Estimated by a model fitted to DFT

cubic AlAs(100)/cubic CaF₂(110) interface by estimated r2SCAN+rVV10 → work of separation 1.2 J/m²
cubic Nb(110)/orthorhombic Na₂S₅(110) interface by estimated r2SCAN+rVV10 (remark: this method failed a lab check: work of separation) → work of separation 3.2 J/m²
tetragonal Mo₂N(001)/cubic InAs(110) interface by estimated r2SCAN+rVV10 (remark: this method failed a lab check: work of separation) → work of separation 1.5 J/m²
Fm-3m NdSe(100) on I41/amd Sn(101) by estimated r2SCAN+rVV10 → work of separation 1.2 J/m²